Surrogate-model predictions

compound, functional, remark, work of interfacial separation [J m⁻²]
MAX-phase Zr2InN(0001)/hexagonal SrIn2P2(0001) stack, ML-r2SCAN+rVV10, this method failed a lab check: work of separation, 2.7
orthorhombic CsPbBr3(010)/orthorhombic Rb2PtS2(001) stack, ML-r2SCAN+rVV10, -, 0.5
tetragonal Nb3B2(110)/tetragonal WB(001) stack, ML-r2SCAN+rVV10, -, 5
F-43m GaAs(110) on I-42m Cu2ZnGeSe4(103), ML-r2SCAN+rVV10, -, 0.7
tetragonal NbAs(101)/rhombohedral Cs2O(0001) stack, ML-r2SCAN+rVV10, this method failed a lab check: work of separation, 0.7
oP10-CrB4(101)/cubic BaO(100) stack, ML-r2SCAN+rVV10, this method failed a lab check: work of separation, 0.9
Pca21 HfO2(110) on P2/c ScNbO4(110), ML-r2SCAN+rVV10, -, 3
P63/mmc Lu(10-10) on I4/mmm Ba4As2O(001), ML-r2SCAN+rVV10, this method failed a lab check: work of separation, 1.2